{"compound": "YCu2Si2", "space_group": "I4/mmm", "system": "neutral Si vacancy, Si-rich", "method": "ML-r2SCAN", "E_f [eV]": 2.42}
{"compound": "C16H17NO2", "space_group": "P-1, No. 2", "system": "neutral missing N atom (VN), N-rich", "method": "ML-r2SCAN", "E_f [eV]": 2.01}
{"compound": "CuGa2Mg", "space_group": "Cmcm, No. 63", "system": "neutral missing Ga atom (VGa), Ga-rich", "method": "ML-r2SCAN", "E_f [eV]": 1.02}
{"compound": "AlB6Y4", "space_group": "Cmmm, No. 65", "system": "neutral missing Al atom (VAl), Al-rich", "method": "ML-r2SCAN", "E_f [eV]": 1.82}
{"compound": "Al8Au9La11Ni6Y6", "space_group": "Imma, No. 74", "system": "neutral missing La atom (VLa), La-rich", "method": "ML-r2SCAN", "E_f [eV]": 2.01}
{"compound": "HgS4TiTl2", "space_group": "I-42m, No. 121", "system": "neutral missing S atom (VS), S-rich", "method": "ML-r2SCAN+rVV10", "E_f [eV]": 1.88}
{"compound": "Al2In2NaSb3Se2", "space_group": "I-4m2, No. 119", "system": "neutral missing Se atom (VSe), Se-rich", "method": "ML-r2SCAN+rVV10", "E_f [eV]": 3.61}
{"compound": "AsSr4Zn2", "space_group": "I41/amd, No. 141", "system": "neutral missing As atom (VAs), As-rich", "method": "ML-r2SCAN", "E_f [eV]": 3.65}